Estimated by a model fitted to DFT

When the cubic NbRh3(100)/hexagonal Co(0001) interface is calculated with ML-predicted r2SCAN+rVV10, the separation work is 4.85 J/m^2.
When Co(0001) on TaN-ended Ta2N(11−21) (ε-Fe2N structure) is calculated with ML-predicted r2SCAN+rVV10 (remark: this method has passed no lab check, and failed one on pairs that react), the ideal work of separation (W_sep) is 4.34 J/m^2.
We ran ML-predicted r2SCAN+rVV10 on the rhombohedral Ni3S2(10-11)/orthorhombic PtSi(100) interface and found that its separation work is 1.63 J/m^2.
When the cubic PtP2(110)/tetragonal AlGaAs2(100) [zincblende (110)] interface is calculated with ML-predicted r2SCAN+rVV10, the separation work is 1.94 J/m^2.
We ran ML-predicted r2SCAN+rVV10 on P-3m1 SrZn2P2(0001) on P63/mmc MoS2(0001) and found that its separation work is 0.37 J/m^2.
We ran ML-predicted r2SCAN+rVV10 on P63/mmc Ti(10-10) on I41/amd SrCu2O2(100) (remark: this method failed a lab check: work of separation) and found that its separation work is 3.09 J/m^2.
We ran ML-predicted r2SCAN+rVV10 on Pmmn Cu3Al(100) on R-3m PtCoO2(01-12) and found that its separation work is 2.44 J/m^2.
When Ir(001) on Ta2B(101) (CuAl2 structure) is calculated with ML-predicted r2SCAN+rVV10 (remark: this method has passed no lab check, and failed one on pairs that react), the ideal work of separation (W_sep) is 6.16 J/m^2.